# Predictions of a model fitted to DFT for possibly hypothetical materials

We ran ML-r2SCAN on hexagonal KNb₃O₆F₃ (space group P6̄m2, No. 187) and found that its formation energy is -3.02 eV per atom.
We ran ML-r2SCAN on triclinic Y₃CoPd (space group P1̄, No. 2) and found that its formation energy is -0.33 eV per atom.
We ran ML-r2SCAN on MgIn20Pt3Rh4 (space group P4/mmm) and found that its formation energy is -0.40 eV per atom.
When monoclinic KSmGeSe₄ (space group P2₁, No. 4) is calculated with ML-r2SCAN+rVV10, the formation energy is -1.34 eV per atom.
We ran ML-r2SCAN on monoclinic Cr₂Cu₅Al₅ (space group C2/m, No. 12) and found that its formation energy is -0.15 eV per atom.
When orthorhombic Ti₄AlAsW₂N₅ (space group Pmm2, No. 25) is calculated with ML-r2SCAN, the formation energy is -1.32 eV per atom.
When trigonal Mg₃Ni₂In₂ (space group P3m1, No. 156) is calculated with ML-r2SCAN, the formation energy is -0.16 eV per atom.
When monoclinic ScTaO₃S (space group P2₁/c, No. 14) is calculated with ML-r2SCAN+rVV10, the formation energy is -3.02 eV per atom.
When hexagonal ScRh₃Au₂ (space group P6/mmm, No. 191) is calculated with ML-r2SCAN, the formation energy is -0.30 eV per atom.
When MnGa2I2Br6 (space group C2/m) is calculated with ML-r2SCAN+U+rVV10, the formation energy is -0.90 eV per atom.
When orthorhombic LiInTlAsS₂ (space group Imm2, No. 44) is calculated with ML-r2SCAN, the formation energy is -0.69 eV per atom.
When monoclinic TaNbO₃F₃ (space group Cc, No. 9) is calculated with ML-r2SCAN, the formation energy is -3.22 eV per atom.